A machine-learned model estimated all of the following values to approximate the stated functional; they are not calculations or measurements. Some random noise has been added.

When the 1NN complex of substitutional Sn on the Zn site with a single Sb atom replacing S in zinc-blende ZnS (remark: all defects neutral) is treated with estimated HSE06, the binding energy is 3.9 eV.
Here the neutral binding energy (referenced to the two isolated neutral defects, positive if pairing is favoured) for the nearest-neighbour pair of substitutional Cr on the Ge site and Mn on the Ge sublattice in SiGe (F-43m) is given by estimated HSE06 as 0.3 eV.
For a pair of adjacent defects in silicon comprising a substitutional Hf atom and the Na-on-Si substitution (remark: all defects neutral), the estimated HSE06 pairwise binding energy is 2.6 eV.
According to estimated r2SCAN, the best-site segregation energy for an extra Ni atom between lattice sites at an interface site in the ScGe/Si(110) stack (remark: an idealized interface) equals -2.3 eV.
With estimated r2SCAN, the interfacial dopant segregation energy for an interstitial O atom sitting between the amorphous Ga2O3 film and the Ge(001) surface (remark: an idealized interface; a learned potential made the glass) is -2.4 eV.
